These calculated values have been blurred a little, so none is exact.

Approximate r2SCAN+rVV10 predicts the interfacial work of separation for an orthorhombic Ba$_{2}$ZnSb$_{2}$(110)/trigonal La$_{2}$O$_{3}$(0001) junction to be about 0.85 J/m2.
With exchange and correlation described by approximate r2SCAN+rVV10, the interfacial work of separation for a hexagonal AlTi$_{4}$N$_{3}$(0001)/tetragonal TaMoN(001) junction is about 3.59 J/m2.
Property: interfacial work of separation; system: RuAl(110) bonded to C-terminated W$_{2}$C(110); approximate r2SCAN+rVV10 value: 3.6 J/m2.
In the case of Fd-3m NdPt2(110) on Fm-3m CaF2(110) (remark: this method failed a lab check: work of separation), the interfacial work of separation from approximate r2SCAN+rVV10 is 1.60 J/m2.
Our approximate r2SCAN+rVV10 estimate of the interfacial work of separation for a hexagonal NbAu$_{2}$(10-10)/triclinic CaGe$_{2}$O$_{5}$(010) junction (remark: this method failed a lab check: work of separation) is 2.6 J/m2.
Method: approximate r2SCAN+rVV10; property: interfacial work of separation; structure: a tetragonal ZrO$_{2}$(001)/orthorhombic SrBi$_{2}$Ta$_{2}$O$_{9}$(100) junction; value: 1.25 J/m2.
System: a tetragonal HfSiO$_{4}$(101)/cubic GaN(110) junction; functional: approximate r2SCAN+rVV10; interfacial work of separation: about 2.24 J/m2.
In approximate r2SCAN+rVV10, the interfacial work of separation associated with a cubic VRh$_{3}$(110)/cubic SiGe(110) junction (remark: this method failed a lab check: work of separation) is 5.13 J/m2.
Note that the approximate r2SCAN+rVV10 interfacial work of separation for a rhombohedral Sb$_{2}$Te$_{3}$(0001)/trigonal BaZnO$_{2}$(0001) junction is 1.0 J/m2.
This section concerns Sb(0001) bonded to B-terminated YB$_{2}$(0001) (remark: this method failed its lab check), whose interfacial work of separation in approximate r2SCAN+rVV10 is about 1.2 J/m2.
For I-42d CuInSe2(101) on P2/c InTaO4(010), the interfacial work of separation expected from approximate r2SCAN+rVV10 is 0.48 J/m2.
Checked the approximate r2SCAN+rVV10 interfacial work of separation for K(110) bonded to VC(110) and got 1.4 J/m2.
The approximate r2SCAN+rVV10 value of the interfacial work of separation for Rh(111) bonded to La$_{2}$SiO$_{5}$(100) (remark: this method failed a lab check: a work of adhesion's change between two substrates) is 1.06 J/m2.
In the approximate r2SCAN+rVV10 description of a tetragonal Hf$_{2}$Si(211)/cubic Th(111) junction, the interfacial work of separation is about 3.0 J/m2.
